Estimates for ideal, clean interfaces

ZnF2(100) covered by Bi(0001) was studied in ML-predicted r2SCAN+rVV10 (remark: this method failed a lab check: work of separation), where its ideal work of separation equals 0.32 J/m^2.
PdCoO2(0001) covered by Nb3Si2(111) was studied in ML-predicted r2SCAN+rVV10, where its ideal work of separation equals 5.34 J/m^2.
Within ML-predicted r2SCAN+rVV10, P63/m Nb3Te4(10-10) on Imma SiB3(010) (remark: this method failed a lab check: work of separation) is found to have an ideal work of separation of 1.6 J/m^2.
Within ML-predicted r2SCAN+rVV10, Ca2Ge(001) covered by PrHg(100) (remark: this method failed a lab check: work of separation) is found to have an ideal work of separation of 1.43 J/m^2.
La2O2Se(0001) covered by Pt2Si(101) was studied in ML-predicted r2SCAN+rVV10 (remark: this method failed a lab check: work of separation), where its ideal work of separation equals 1.53 J/m^2.
Within ML-predicted r2SCAN+rVV10, K2Se(111) covered by CuTe(001) (remark: this method failed a lab check: work of separation) is found to have an ideal work of separation of 0.22 J/m^2.
P6/mmm TiB2(0001) on R-3m CsICl2(01-12) was studied in ML-predicted r2SCAN+rVV10 (remark: this method failed a lab check: work of separation), where its ideal work of separation equals 3.12 J/m^2.
Ca(100) covered by TaSi2(10-10) was studied in ML-predicted r2SCAN+rVV10, where its ideal work of separation equals 2.3 J/m^2.
Within ML-predicted r2SCAN+rVV10, WS2(0001) covered by cubic CdSe(111)A is found to have an ideal work of separation of 0.27 J/m^2.
Within ML-predicted r2SCAN+rVV10, Sr(111) bonded to KCl(001) (rock salt type) (remark: this method failed a lab check: a work of adhesion's change between two substrates) is found to have an ideal work of separation of 0.21 J/m^2.
Within ML-predicted r2SCAN+rVV10, AlGaAs2(001) [zincblende (100)] covered by Ir2P(100) (remark: this method failed a lab check: work of separation) is found to have an ideal work of separation of 3.11 J/m^2.
Within ML-predicted r2SCAN+rVV10, CaWO4(001) covered by TbZn(100) (remark: this method failed a lab check: work of separation) is found to have an ideal work of separation of 2.36 J/m^2.
Cu2O(110) covered by PbSe(110) was studied in ML-predicted r2SCAN+rVV10, where its ideal work of separation equals 1.43 J/m^2.
Ca3WO6(10-1) covered by HfRu(110) was studied in ML-predicted r2SCAN+rVV10 (remark: this method failed a lab check: work of separation), where its ideal work of separation equals 2.58 J/m^2.
Within ML-predicted r2SCAN+rVV10, Pnma TiB(001) on Pm-3m YPt3(100) is found to have an ideal work of separation of 4.81 J/m^2.
Pnma TiB(101) on P63mc AlN(10-10) was studied in ML-predicted r2SCAN+rVV10 (remark: this method failed a lab check: work of separation), where its ideal work of separation equals 3.16 J/m^2.
Within ML-predicted r2SCAN+rVV10, RbO(011) covered by Ir(111) (remark: this method failed a lab check: work of separation) is found to have an ideal work of separation of 0.76 J/m^2.
Within ML-predicted r2SCAN+rVV10, Na2HgO2(001) covered by InBi(001) (remark: this method failed a lab check: work of separation) is found to have an ideal work of separation of 0.33 J/m^2.
Nb2Se3(10-1) covered by Au(100) was studied in ML-predicted r2SCAN+rVV10, where its ideal work of separation equals 0.98 J/m^2.
tetragonal YSi2(101) covered by ScPd3(100) was studied in ML-predicted r2SCAN+rVV10, where its ideal work of separation equals 3.33 J/m^2.
W2C(101) covered by MoB2(10-11) was studied in ML-predicted r2SCAN+rVV10, where its ideal work of separation equals 5.28 J/m^2.
Fe(111) covered by Y2BiO2(101) was studied in ML-predicted r2SCAN+rVV10, where its ideal work of separation equals 1.79 J/m^2.
Within ML-predicted r2SCAN+rVV10, Cmcm Pd3Te2(110) on P-3m1 ThCu2P2(0001) (remark: this method failed a lab check: work of separation) is found to have an ideal work of separation of 1.44 J/m^2.
Pt(001) bonded to SiC(11−20) (4H structure) was studied in ML-predicted r2SCAN+rVV10 (remark: this method failed its lab check), where its ideal work of separation equals 3.99 J/m^2.
Within ML-predicted r2SCAN+rVV10, Hf(0001) covered by HfB2(0001) is found to have an ideal work of separation of 8.15 J/m^2.
Within ML-predicted r2SCAN+rVV10, TiO2(112) [I4_1/amd] covered by MnAs(10-10) (remark: this method failed a lab check: work of separation) is found to have an ideal work of separation of 0.76 J/m^2.
Fe(110) bonded to Mo2N(100) (anti-anatase type) was studied in ML-predicted r2SCAN+rVV10 (remark: this method has passed no lab check, and failed one on pairs that react), where its ideal work of separation equals 4.05 J/m^2.
Ba(110) on V2O5(001) (shcherbinaite structure) was studied in ML-predicted r2SCAN+rVV10 (remark: this method failed a lab check: a work of adhesion's change between two substrates), where its ideal work of separation equals 2.81 J/m^2.
Within ML-predicted r2SCAN+rVV10, PtS(001) covered by Hf3Si2(100) (remark: this method failed a lab check: work of separation) is found to have an ideal work of separation of 2.82 J/m^2.
Ba2NF(0001) covered by NdRhO3(100) was studied in ML-predicted r2SCAN+rVV10, where its ideal work of separation equals 1.59 J/m^2.
Within ML-predicted r2SCAN+rVV10, Fm-3m La(100) on R-3m Sr3V2O8(01-12) (remark: this method failed a lab check: work of separation) is found to have an ideal work of separation of 1.18 J/m^2.
TaON(111) covered by ZrRh3(100) was studied in ML-predicted r2SCAN+rVV10 (remark: this method failed a lab check: work of separation), where its ideal work of separation equals 2.62 J/m^2.